Machine-learning estimates, not calculations

{"formula": "4H-silicon carbide", "case": "Mn interstitial migration, charge state -1", "xc": "surrogate DFT-r2SCAN", "migration barrier [eV]": 2.43}